AuGaScSn in No. 6 was studied in ML-r2SCAN, where its product of resistivity and mean free path equals 16 ×10⁻¹⁶ Ω m².
Within ML-r2SCAN, C₃Ce₂Ni₅ in No. 127 is found to have a bulk modulus of 154 GPa.
La6CoBr10 in P-1 (at 300 K) was studied in ML-r2SCAN+rVV10, where its median phonon scattering time for heat-carrying modes equals 13 ps.
K3BeCl3F9 in C2 was studied in ML-r2SCAN shifted to the HSE06 gap, where its direct optical absorption onset E_onset at 1 μm⁻¹ equals 2.5 eV.
AgAl₄Ca₂Cu₃ in No. 5 was studied in ML-r2SCAN, where its lowest Drude plasma frequency equals 4.7 eV.
As₂O₈S in No. 12 was studied in ML-r2SCAN+rVV10 shifted to the HSE06 gap, where its direct optical absorption onset E_onset at 10 μm⁻¹ equals 5.7 eV.
Within ML-r2SCAN+rVV10, Cr₅KTe₈ in No. 84 is found to have a density of 5.8 g/cc.
Al₄AuPd₂Pt in No. 166 was studied in ML-r2SCAN, where its L* value equals 76.
a VNi₃(101) [I4/mmm] contact on barium zinc oxysulfide (010) [Cmcm] was studied in ML-r2SCAN+rVV10 with HSE06 band edges (remark: this method failed a lab check), where its p-type barrier height equals 2.7 eV.
Within ML-r2SCAN, ScNi5Ge2 in Immm is found to have a mean imaginary part of the interband dielectric function from 800 to 2500 nm of 49.
Within ML-r2SCAN+rVV10, Si₇H₄₀C₃N₂₉ in No. 147 is found to have a Ranganathan–Ostoja-Starzewski anisotropy index of 1.4.
Within ML-r2SCAN+rVV10 shifted to the HSE06 gap, In2GeSe5 in Pnma is found to have an index of refraction at 589 nm of 3.2.
Neutral V_N in Li₆N₄W in No. 221 was studied in ML-r2SCAN, where its vacancy-induced change in total magnetic moment equals 1.02 Bohr magnetons.
N on Te's site in Ag2In2TeSe3 in C2 was studied in ML-r2SCAN+rVV10 with HSE06 band edges (remark: further charges may be stable), where its transition level ε(−/0) measured down from the CBM equals 0.9 eV.
Rh₃Y₄ in No. 166 was studied in ML-r2SCAN, where its C13 equals 70 GPa.
CCoMo in No. 69 was studied in ML-r2SCAN, where its spin polarization P at the Fermi energy equals -13 %.